# ML estimates for materials that may not exist (not calculations)

Calculations on the Nb-Mo-Rh compound NbMoRh6 [P4/mmm, #123] with ML-r2SCAN yield a plasma frequency of 5.46 eV.

With ML-r2SCAN, we obtain for the Hf-Ta-Ir compound HfTaIr6 [Fm-3m, #225] a plasma frequency of 5.95 eV.

With ML-r2SCAN, we obtain for the cerium gold silicide CeAuSi2 [Cmcm, #63] a plasma frequency of 2.64 eV.

Calculations on LaYPdAg [Amm2] with ML-r2SCAN yield a plasma frequency of 3.59 eV.

With ML-r2SCAN, we obtain for PtSn4 [Ccce] a plasma frequency of 4.13 eV.

With ML-r2SCAN, we obtain for the strontium ruthenium arsenide SrRu6As2 [P4/mmm, #123] a plasma frequency of 3.76 eV.

With ML-r2SCAN, we obtain for the Pd-Cu-Be compound Pd2CuBe3 [Pmmn, #59] a plasma frequency of 6.55 eV.

Calculations on the Ir-Sc-In compound Ir6Sc5In [Immm, #71] with ML-r2SCAN yield a plasma frequency of 2.25 eV.

Calculations on the strontium manganese ruthenium germanide Sr2Mn3RuGe4 [R-3m, #166] with ML-r2SCAN yield a plasma frequency of 2.37 eV.

With ML-r2SCAN, we obtain for the Zr-Ti-Mo compound ZrTi6Mo2 [P-3m1, #164] a plasma frequency of 3.02 eV.

Calculations on the Fe-Rh-Ir compound FeRh3Ir2 [P4/mmm, #123] with ML-r2SCAN yield a plasma frequency of 5.37 eV.

With ML-r2SCAN, we obtain for Pd8SiAs2 [C2/m] a plasma frequency of 4.06 eV.